Surrogate-model predictions

Calculations on Be at a site normally held by Ti in the first coordination shell of Ni at an interstitial site in rutile TiO2 with surrogate HSE06 yield an energy released by the reaction Be_Ti(-2) + Ni_i(0) → Be_Ti–Ni_i(-2) of 0.62 eV. Calculations on the I_O substitutional defect and one C atom in place of a host Cu atom side by side in Cu2O [Pn-3m] with surrogate HSE06 yield a complex binding energy for total charge -1 of 1.48 eV. With surrogate HSE06, we obtain for the Na_Al-F_i pair in B3 AlAs an energy lowering upon pairing, Na_Al(-1) + F_i(-1) → Na_Al–F_i(-2) of 0.37 eV. Calculations on the Al_Y-W_Y pair in bixbyite Y2O3 with ML-predicted HSE06 yield a binding energy (positive if they attract) (between neutral defects) of 0.39 eV. With estimated HSE06, we obtain for the Na-on-Ga substitution paired with the Ca-on-Ga substitution at nearest-neighbour distance in wurtzite GaN a complex binding energy for total charge -2 of -0.13 eV. Calculations on the first-neighbour pair formed by one Cu atom in place of a host Cd atom and F substituting for Te in zinc-blende CdTe with surrogate HSE06 yield a fixed-charge binding energy for Cu_Cd(-1) + F_Te(+1) → Cu_Cd–F_Te(0) of 0.47 eV. Calculations on Ag substituting for C paired with substitutional Ti on the Si sublattice in 4H-SiC [P63mc] with ML-predicted HSE06 yield an energy lowering upon pairing, Ag_C(-1) + Ti_Si(0) → Ag_C–Ti_Si(-1) of 1.24 eV. With ML-HSE06, we obtain for an extra, interstitial Co atom paired with an O_i interstitial in molybdenite (MoS2) [P63/mmc] a binding energy (attraction positive) for Co_i(0) + O_i(0) → Co_i–O_i(0) of 0.15 eV. Calculations on a complex of substitutional Ca on the Ga sublattice and Sn on the Ga site in beta-Ga2O3 [C2/m] with ML-predicted HSE06 yield a binding energy of the pair in charge state 0 of 0.42 eV. With ML-predicted HSE06, we obtain for interstitial Cl next to interstitial H in α-Al2O3 [R-3c] a binding energy for all-neutral constituents of 3.25 eV. Calculations on a complex of O at a Hf site and interstitial O in monoclinic HfO2 with ML-estimated HSE06 yield an energy gain upon O_Hf(-2) + O_i(-2) → O_Hf–O_i(-4) of 0.5 eV. With ML-predicted HSE06, we obtain for the nearest-neighbour configuration of B on the C sublattice and Sb on the C sublattice in diamond a complex binding energy, B_C(-1) + Sb_C(+1) + h⁺ → B_C–Sb_C(+1) of 1.6 eV.